# Machine-learning estimates for possibly hypothetical materials

[ML-DFT-PBEsol] Mg2HfIr2Au (#123), (103) surface: work function = 4.32 eV
[ML-DFT-r2SCAN] Nd2CdSn2 (#127), (201) surface: work function = 3.77 eV